The following values are all machine-learning estimates of the named functional's results, rather than calculations or measurements. Some random noise has been added.

The E<sub>b</sub> (positive if bound) for neutral defects that estimated HSE06 assigns to Zn on Si's site next to interstitial C in zinc-blende SiGe (F-43m, an ordered alloy) is about 1.41 eV.
The value we adopt for the estimated HSE06 overall cluster binding energy (all species neutral, positive when more stable than the fully separated parts) of a vacant site bordered by two Se and two Bi in substitutional positions in diamond-cubic Ge (Fd-3m) is 7.1 eV.
For reference, the estimated HSE06 interstitial binding energy (relative to the existing neutral cluster and a distant neutral interstitial, positive if bound) for one Ru atom in an interstitial position bound to a dopant-vacancy complex of composition MgV in diamond-cubic Ge (Fd-3m) is 3.00 eV.
The estimated HSE06 functional places the binding energy of the complex (neutral pair from neutral constituents, positive = bound) for the complex formed by a Te vacancy and Hf in an interstitial position in cubic CdTe at 1.3 eV.
We report the estimated HSE06 binding energy of the complex (neutral defects, positive means attraction) for Se on Ge's site next to interstitial vanadium in zinc-blende SiGe (F-43m, an ordered alloy) as about 0.8 eV.
The estimated HSE06 prediction for the association energy (neutral defects, positive = bound) of Sb_F-Mn_Ca in fluorite calcium difluoride is about 7.5 eV.
Density functional theory with estimated r2SCAN puts the best-site segregation energy (interface minus semiconductor interior) for the HfN/Si(111) heterointerface hosting a substitutional Ge atom (remark: an idealized interface) at about -0.1 eV.
Going by estimated HSE06, the association energy (positive if bound) for neutral pair from neutral constituents for the cadmium-cadmium pair (Cd<sub>Si</sub>–Cd<sub>Si</sub>) in β-Si<sub>3</sub>N<sub>4</sub> should be about 0.64 eV.
The estimated r2SCAN value of the relaxed separation work (lower of the values for leaving the impurity on the film or on the substrate) for Cr(110) in contact with TiN(110) across an interface containing Mn at an areal density of 5.3 nm^-2 (remark: not checked against measurements) is 5.02 J m-2.
